Estimated by a model fitted to DFT

Within ML-estimated r²SCAN+rVV10, the SrCN2 (01-12)/SrGd2O4 (001) interface is found to have a work of separation of 0.9 J/m².
the Th (111)/VRh3 (111) interface was studied in ML-estimated r²SCAN+rVV10, where its work of separation equals 4.1 J/m².
Within ML-estimated r²SCAN+rVV10, the HoRh (110)/K3AuO (110) interface (remark: this method failed a lab check: work of separation) is found to have a work of separation of 0.9 J/m².
Within ML-estimated r²SCAN+rVV10, Zn(0001) on B-ended AlB2(0001) (aluminium diboride structure) (remark: this method has passed no lab check, and failed one on pairs that react) is found to have a work of separation of 1.5 J/m².
Within ML-estimated r²SCAN+rVV10, Sn(100) on N-ended Ta2N(−12−11) (ε-Fe2N structure) (remark: this method has passed no lab check, and failed one on pairs that react) is found to have a work of separation of 1.8 J/m².
Within ML-estimated r²SCAN+rVV10, the IrO2 (110)/ZrRh3 (100) interface is found to have a work of separation of 3.9 J/m².
Fm-3m LaMg3(111) on P-6m2 MoC(10-10) was studied in ML-estimated r²SCAN+rVV10, where its work of separation equals 3.3 J/m².
the ZnTe (110)/tetragonal HfO2 (100) interface was studied in ML-estimated r²SCAN+rVV10, where its work of separation equals 0.6 J/m².
the LaRh2 (110)/ScB2 (10-11) interface was studied in ML-estimated r²SCAN+rVV10, where its work of separation equals 3.5 J/m².
the Mg (0001)/Ru5Si3 (110) interface was studied in ML-estimated r²SCAN+rVV10, where its work of separation equals 3 J/m².
Within ML-estimated r²SCAN+rVV10, P63/m Si3N4(10-10) on Pnma CaSnO3(001) is found to have a work of separation of 2.1 J/m².
the IrGe (001)/Dy2O2Te (101) interface was studied in ML-estimated r²SCAN+rVV10 (remark: this method failed a lab check: work of separation), where its work of separation equals 1.3 J/m².